Values estimated by a neural network (not calculations):

ML-HSE06+SOC run on GaP/Al0.375Ga0.625P on GaAs(001) (remark: this method failed a lab check) finished: electron barrier from the first layer into the second = -0.08 eV
ML-HSE06+SOC run on Cd0.9375Mg0.0625S0.5625Te0.4375/In0.875Ga0.125As0.3125P0.6875 heterostructure on a (110) InAs substrate (remark: this method failed a lab check) finished: electron barrier from the first layer into the second = -0.42 eV
ML-HSE06+SOC run on InAs1−xPx (x = 0.1875)/GaSb heterostructure on a (001) AlAs substrate (remark: this method failed a lab check) finished: electron barrier from the first layer into the second = 0.71 eV
ML-HSE06+SOC run on ZnTe/CdS1−xTex (x = 0.4375) heterostructure on a (110) InAs0.3125P0.6875 substrate (remark: this method failed a lab check) finished: electron barrier from the first layer into the second = -1.20 eV
ML-HSE06+SOC run on InAs/In0.5Al0.5As0.6875Sb0.3125 heterostructure on a (001) InAs substrate (remark: this method failed a lab check) finished: electron barrier from the first layer into the second = 0.74 eV
ML-HSE06+SOC run on InxGa1−xAs (x = 0.9375)/AlAs1−xPx (x = 0.4375) heterostructure on a (001) GaSb substrate (remark: this method failed a lab check) finished: electron barrier from the first layer into the second = 0.64 eV
ML-HSE06+SOC run on InxGa1−xAs (x = 0.3125)/InxGa1−xP (x = 0.5) heterostructure on a (110) InP substrate (remark: this method failed a lab check) finished: electron barrier from the first layer into the second = 0.33 eV
ML-HSE06+SOC run on AlxGa1−xAs (x = 0.375)/Al0.125Ga0.875As0.9375Sb0.0625 heterostructure on a (001) GaAs substrate (remark: this method failed a lab check) finished: electron barrier from the first layer into the second = -0.25 eV
ML-HSE06+SOC run on AlxGa1−xAs (x = 0.0625)/ZnxMg1−xSe (x = 0.9375) heterostructure on a (001) InP substrate (remark: this method failed a lab check) finished: electron barrier from the first layer into the second = 0.31 eV
ML-HSE06+SOC run on Si0.25Ge0.75/Si0.9375Sn0.0625 on Ge(001) (remark: this method failed a lab check) finished: electron barrier from the first layer into the second = -0.57 eV
ML-HSE06+SOC run on In0.5Ga0.5As0.9375P0.0625/InxGa1−xAs (x = 0.5625) heterostructure on a (001) InP substrate (remark: this method failed a lab check) finished: electron barrier from the first layer into the second = -0.07 eV
ML-HSE06+SOC run on AlAs1−xPx (x = 0.6875)/In0.1875Al0.8125As0.75Sb0.25 heterostructure on a (110) Al0.1875Ga0.8125As substrate (remark: this method failed a lab check) finished: electron barrier from the first layer into the second = 0.05 eV
ML-HSE06+SOC run on GaAs1−xSbx (x = 0.8125)/MgS1−xTex (x = 0.6875) heterostructure on a (110) GaSb substrate (remark: this method failed a lab check) finished: electron barrier from the first layer into the second = 0.85 eV
ML-HSE06+SOC run on InxAl1−xP (x = 0.6875)/Al0.5Ga0.5As0.5Sb0.5 heterostructure on a (001) AlAs0.9375Sb0.0625 substrate (remark: this method failed a lab check) finished: electron barrier from the first layer into the second = 0.09 eV
ML-HSE06+SOC run on In0.375Al0.625As0.8125P0.1875/AlxGa1−xAs (x = 0.1875) heterostructure on a (110) Ge substrate (remark: this method failed a lab check) finished: electron barrier from the first layer into the second = 0.04 eV
ML-HSE06+SOC run on In0.625Al0.1875Ga0.1875As/In0.125Al0.5625Ga0.3125As0.3125Sb0.6875 heterostructure on a (001) GaSb substrate (remark: this method failed a lab check) finished: electron barrier from the first layer into the second = 0.88 eV
ML-HSE06+SOC run on InAs1−xPx (x = 0.75)/AlAs1−xSbx (x = 0.75) heterostructure on a (001) In0.375Ga0.625As substrate (remark: this method failed a lab check) finished: electron barrier from the first layer into the second = 0.61 eV
ML-HSE06+SOC run on GaSb/GaAs1−xSbx (x = 0.9375) heterostructure on a (001) InP substrate (remark: this method failed a lab check) finished: electron barrier from the first layer into the second = -0.05 eV
ML-HSE06+SOC run on MgTe/Hg0.375Cd0.625S0.25Te0.75 heterostructure on a (001) CdSe0.25Te0.75 substrate (remark: this method failed a lab check) finished: electron barrier from the first layer into the second = -1.58 eV
ML-HSE06+SOC run on InAs1−xPx (x = 0.4375)/InxGa1−xSb (x = 0.1875) heterostructure on a (110) InP substrate (remark: this method failed a lab check) finished: electron barrier from the first layer into the second = 0.49 eV
ML-HSE06+SOC run on InxAl1−xAs (x = 0.0625)/In0.25Al0.75As0.3125P0.6875 heterostructure on a (001) InP substrate (remark: this method failed a lab check) finished: electron barrier from the first layer into the second = -0.14 eV
ML-HSE06+SOC run on In0.1875Al0.25Ga0.5625As/GaAs0.3125P0.6875 on Ge(110) (remark: this method failed a lab check) finished: electron barrier from the first layer into the second = 0.08 eV
ML-HSE06+SOC run on In0.125Ga0.875As0.625P0.375/InxGa1−xP (x = 0.75) heterostructure on a (110) AlAs0.5625Sb0.4375 substrate (remark: this method failed a lab check) finished: electron barrier from the first layer into the second = 0.16 eV
ML-HSE06+SOC run on CdS/Hg0.25Zn0.4375Cd0.3125S heterostructure on a (001) ZnSe substrate (remark: this method failed a lab check) finished: electron barrier from the first layer into the second = 0.03 eV